Approximate values from a learned model for possibly hypothetical materials:

## Ca6Be2Zn9HgP12 in P2/c, (100) surface, from the bulk band edges
ML-HSE06 hybrid DFT results
ionization potential: 4.29 eV

## triclinic C24H26N4 in P-1, (1-31)-oriented surface, from the bulk band edges
ML-HSE06 hybrid DFT results
ionization potential: 5.55 eV

## monoclinic KMo2O14V3 in Cm, (10-1)-oriented surface, from the bulk band edges
ML-r2SCAN meta-GGA results
ionization potential: 8.00 eV

## orthorhombic K2Se3 in Cmc21, (010)-oriented surface, from the bulk band edges
ML-HSE06 hybrid DFT results
ionization potential: 4.42 eV